Sr₂MnO₃ [C2/c], at a temperature of 300 K
functional: ML-r2SCAN+U
v_median of heat-carrying phonons: 2.77 km s⁻¹

Cd₇Te₄MoSe₅ [Aem2], at a temperature of 300 K
functional: ML-r2SCAN+rVV10
v_median of heat-carrying phonons: 1.44 km s⁻¹

Ga₆Se₇ [P2₁/m], at a temperature of 300 K
functional: ML-r2SCAN+rVV10
v_median of heat-carrying phonons: 1.53 km s⁻¹

Li2Se [Pnma], at 300 K
functional: ML-r2SCAN meta-GGA
v_median of heat-carrying phonons: 2.45 km s⁻¹

Al₄In₆O₁₅ [R3], at a temperature of 300 K
functional: ML-r2SCAN meta-GGA
v_median of heat-carrying phonons: 3.49 km s⁻¹

AlAsSe₃S [P1], at a temperature of 300 K
functional: ML-r2SCAN+rVV10
v_median of heat-carrying phonons: 1.93 km s⁻¹

RbGaTe2 [C2/c], at 300 K
functional: ML-r2SCAN+rVV10
v_median of heat-carrying phonons: 1.32 km s⁻¹

Na₂O (sodium monoxide) [Fm3̄m], at a temperature of 300 K
functional: ML-r2SCAN meta-GGA
v_median of heat-carrying phonons: 3.62 km s⁻¹